| crystal | symmetry | method | hole density of states mass [m_e] |
|---|---|---|---|
| In₂RbTe₄ | I4/m, tetragonal | ML-r2SCAN+rVV10 | 2.89 |
| Ge2SnS6 | Ibam | ML-r²SCAN | 2.39 |
| SnInNbBe₂Y₂O₁₀ | Pm, monoclinic | ML-r²SCAN | 3.38 |
| UIn₂Rb₂S₆ | Pmma, orthorhombic | ML-r2SCAN+rVV10 | 8.7 |
| Hg₂CuNaF₈ | Cmmm, orthorhombic | ML-r²SCAN | 9.6 |
| LaAcCrN4 | P21/m | ML-r²SCAN | 4.4 |
| CsW₂NO₂F₁₄ | Pa3̄, cubic | ML-r²SCAN | 32.8 |
| Mo₂Ti₃Ba₃O₁₅ | Pc, monoclinic | ML-r2SCAN+U | 7.6 |
| Bi₂Rh₄Ti₃Sb₂ | I4̄2m, tetragonal | ML-r²SCAN | 1.97 |
| ghiaraite (CaCl₂·4H₂O) | - | ML-r2SCAN+rVV10 | 6.5 |
| PbCdSi3O9 | P-6c2 | ML-r²SCAN | 7.4 |
| PbBiRhO₅ | Pbca, orthorhombic | ML-r²SCAN | 4.7 |
| VLu₃O₇ | P1̄, triclinic | ML-r²SCAN | 5.0 |
| GdNa₃I₃Br₃ | Cm, monoclinic | ML-r2SCAN+rVV10 | 2.28 |
| DySCl | Pmmn, orthorhombic | ML-r2SCAN+rVV10 | 1.84 |
| Ge₁₁H₁₂O₄ | Cc, monoclinic | ML-r2SCAN+rVV10 | 4.3 |